* In(101) on Y2SiO5(001) (X2 oxyorthosilicate structure): ML-r2SCAN+rVV10 with HSE06 band edges electron barrier 2.80 eV
* Pb(001) on TeO2(101): ML-r2SCAN+rVV10 with HSE06 band edges electron barrier 1.37 eV